## glassy In$_2$O$_3$–ZnO–SiO$_2$ (52.7 mol% In$_2$O$_3$, 24.4 mol% ZnO, 22.9 mol% SiO$_2$)
ML-r2SCAN results
remark: a learned potential made the glass
static dielectric constant: 13.9

## Ca$_8$Cd$_6$In$_3$Ru (I$\bar{4}$)
ML-r2SCAN results
mean linear thermal expansion at 300 K: 18.5 ppm/K

## glassy Te$_{0.43}$Al$_{0.29}$B$_{0.28}$O$_{0.74}$N$_{0.65}$
ML-r2SCAN results
remark: a learned potential made the glass
static dielectric constant: 12.9

## Pd(001) in contact with Mg-terminated KMgF$_3$(001) (cubic perovskite type)
ML-r2SCAN+rVV10 with HSE06 band edges results
electron barrier: 5.11 eV

## ordered Cs$_{0.75}$K$_{0.25}$NiF$_3$ (P$\bar{1}$), 300 K
ML-r2SCAN results
isotopically pure lattice thermal conductivity: 1.35 W/(m K)

## Ag$_3$Ir (Pnma), (001) face
ML-r2SCAN results
work function: 4.35 eV

## Hf$_3$V$_4$Zn$_{12}$P$_8$O$_{48}$ (P2$_1$)
ML-r2SCAN results
electronic permittivity by r2SCAN: 3.34

## HfW$_2$O$_8$ (P$\bar{3}$m1), (0001) face, from the bulk band edges
ML-r2SCAN results
ionization potential: 9.43 eV

## Li2(HVO3)3·H2O (P21/c), interstitial O
ML-HSE06 results
remark: further charges may be stable
transition level above valence band (0/-1): 2.03 eV

## glassy La$_{39}$Ga$_{12}$Se$_{34}$S$_{15}$ (at.%)
ML-r2SCAN results
remark: a learned potential made the glass
static dielectric constant: 22.8

## Ca2SiO4 (P21/c), Na on Ca's site
ML-HSE06 results
remark: further charges may be stable
transition level above valence band (0/-1): 0.74 eV

## Cd(10$\bar{1}$0)–1L-PtS$_2$ interface
ML-r2SCAN+rVV10 with HSE06 band edges results
remark: this method failed a lab check
electron barrier: 0.72 eV

## AgScS2 (I41/amd), Zn on Sc's site
ML-DD-RSH-CAM results
remark: further charges may be stable
transition level above valence band (+1/0): 0.01 eV

## TlCd3SiSe4Br3 (P3m1), (11-20) surface
ML-r2SCAN results
ionization potential: 6.05 eV

## Bi(0001) on MgO(110) (rock salt structure)
ML-r2SCAN+rVV10 results
remark: this method failed a lab check
work of separation: 0.54 J/m²

## Pnma GeSe(100) on R-3m CsLuS2(11-20)
ML-r2SCAN+rVV10 with HSE06 band edges results
valence offset (film less substrate): 1.13 eV